Estimates, from a fitted model

Columns: ML-estimated enthalpy of formation ΔH_f [eV/atom]; ML-estimated volume per atom [Å³/atom]
Al9Nb15Ra2 | -0.22 19.1
Cr2O8Th | -2.32 15.1
Cl10Mn3Po2 | -1.16 26
Np2O3 | -3.44 14.8
GeH4O10U2 | -2.24 12.8
Np2Te5 | -1.01 29
Li4S5U | -1.52 19.0
Rh2Si2Th | -1.10 16.9
N2NiO15U3 | -2.17 15.0
CePo | -1.43 35
Pu0.99Am0.01O2 (Fm-3m) | -3.67 13.0
AmI3 | -1.48 38
K4O19Pa6Si | -3.47 15.4
Am2Co2Ho | -0.15 22
GeO5U | -2.65 14.8
Ac2Cl2O4Os | -2.69 17.8